Estimated by a model fitted to DFT

Compound; Functional; Remark; Work of separation [J m-2]
film of K(110) on brookite-structured TiO₂(001); estimated r2SCAN+rVV10; this method failed a lab check: a work of adhesion's change between two substrates; 1.01
Fm-3m LaSe(100) on I-43d Cu15Si4(100); estimated r2SCAN+rVV10; -; 1.7
film of Cr(110) on ZnF₂(110); estimated r2SCAN+rVV10; this method failed a lab check: a work of adhesion's change between two substrates; 1.17
Pnma Cr3C2(001) on Immm RbO(011); estimated r2SCAN+rVV10; this method failed a lab check: work of separation; 0.58
I41md TaP(001) on R-3m AgInO2(01-12); estimated r2SCAN+rVV10; this method failed a lab check: work of separation; 3.17
I4/mcm Co₂B(110) on Pnma PtSi(011); estimated r2SCAN+rVV10; -; 4.28
Pnnm CuSe₂(010) on Fm-3m LaSe(100); estimated r2SCAN+rVV10; -; 1.69
Al3Sc(111) on HfN(110) (rock salt structure); estimated r2SCAN+rVV10; this method has passed no lab check, and failed one on pairs that react; 3.11